Surrogate-model predictions for possibly hypothetical materials (not simulated directly)

Calculations on a (100)-oriented surface of triclinic Bi6TeO12 in P-1 with ML-r2SCAN yield a predicted band gap energy at the crystal face of 2.78 eV. With ML-r2SCAN, we obtain for triclinic LaSc10Zn2NiRh3 in P-1 an imaginary part of the interband dielectric function at 1 eV of 37.0. With ML-r2SCAN, we obtain for Ca7TaC8 in Fm-3m a max. phononic bandgap width of 579 cm^-1. With ML-r2SCAN, we obtain for cubic Sc2AlCo in Fm-3m (remark: probably metallic, and in good metals electrons carry most of the heat) an amorphous limit of the lattice thermal conductivity of 1.10 W/mK.